Values estimated by a neural network for known or invented materials (not simulated directly):

BaCaMoO6 (P312, trigonal) by ML-HSE06 → high-frequency dielectric constant ε_∞ 3.79
Ni3Fe4V6O24 (P-1, triclinic) by ML-HSE06 → high-frequency dielectric constant ε_∞ 4.71
Bi4CrWO12 (C2, monoclinic) by ML-HSE06 → high-frequency dielectric constant ε_∞ 5.25
HgFe2O4 (Fd-3m) by ML-r²SCAN+U and HSE06 → high-frequency dielectric constant ε_∞ 5.65
Hg3WO6 (P-1) by ML-r²SCAN and r²SCAN+rVV10 → high-frequency dielectric constant ε_∞ 5.44
Ba4Nb2O9 (P6_3/m, hexagonal) by ML-HSE06 → high-frequency dielectric constant ε_∞ 3.59
Rb2Ba5F12 (R-3m) by ML-HSE06 → high-frequency dielectric constant ε_∞ 2.08
Tl3Cd2Pb10O16 (C2/m) by ML-r²SCAN → optical dielectric constant calculated with r2SCAN 6.30
Ca2SO3Rb (Pnma) by ML-HSE06 → high-frequency dielectric constant ε_∞ 3.06
Mg4Ta2O9 (P-3c1, trigonal) by ML-HSE06 → high-frequency dielectric constant ε_∞ 3.49
Cs2K2ZnIn2As4 (Pccm) by ML-HSE06 → high-frequency dielectric constant ε_∞ 6.80
Ca9Hg3GeSe15 (Pmn2_1, orthorhombic) by ML-HSE06 → high-frequency dielectric constant ε_∞ 6.36
Y5Se3S2F5 (P-1, triclinic) by ML-r²SCAN and r²SCAN+rVV10 → high-frequency dielectric constant ε_∞ 5.32
C17H18N2OS (P-1) by ML-r²SCAN → high-frequency dielectric constant ε_∞ 3.03
Ti3V10O16 (P1, triclinic) by ML-r²SCAN+U and HSE06 → high-frequency dielectric constant ε_∞ 6.78
Rb4Re2WF24 (P-1, triclinic) by ML-HSE06 → high-frequency dielectric constant ε_∞ 2.21
Sr3SnO4 (P2_1/m, monoclinic) by ML-r²SCAN → high-frequency dielectric constant ε_∞ 4.20
RbGaF4 (P2_1/m, monoclinic) by ML-HSE06, on the structure from r²SCAN+U → high-frequency dielectric constant ε_∞ 2.03
NaErO2 (Pnma) by ML-r²SCAN → high-frequency dielectric constant ε_∞ 3.34
CaMg2CrN4 (Pmn2_1, orthorhombic) by ML-HSE06 → high-frequency dielectric constant ε_∞ 5.18
LaScO3 (I-42m, tetragonal) by ML-r²SCAN → high-frequency dielectric constant ε_∞ 4.60
La3MnGaSe7 (P6_3, hexagonal) by ML-HSE06 → high-frequency dielectric constant ε_∞ 7.28
Ba3MnTe4 (I-42m, tetragonal) by ML-PBEsol+U, on the structure from r²SCAN → high-frequency dielectric constant ε_∞ 6.02
BaCO2 (Pnnm) by ML-r²SCAN → high-frequency dielectric constant ε_∞ 2.93
PbCe2Si2S8 (Cc, monoclinic) by ML-r²SCAN → high-frequency dielectric constant ε_∞ 5.90
Ca2MgSi2O7 (P-42_1m, tetragonal) by ML-r²SCAN → optical dielectric constant calculated with r2SCAN 2.73
Re2Se3S (P42_12, tetragonal) by ML-r²SCAN and r²SCAN+rVV10 → high-frequency dielectric constant ε_∞ 12.2
Ga4Zr3O12 (C2/m) by ML-PBE0 → high-frequency dielectric constant ε_∞ 3.78
InBiTe3 (Cc) by ML-r²SCANh → high-frequency dielectric constant ε_∞ 12.2
Y3Cu3Sb4 (I-43d, cubic) by ML-r²SCAN → high-frequency dielectric constant ε_∞ 23.8
double perovskite Ba2EuNbO6 (Fm-3m, cubic) by ML-r²SCAN and HSE06 → high-frequency dielectric constant ε_∞ 4.22
Ca2Sb2S5 (P2_1/c, monoclinic) by ML-r²SCAN and r²SCAN+rVV10 → high-frequency dielectric constant ε_∞ 6.85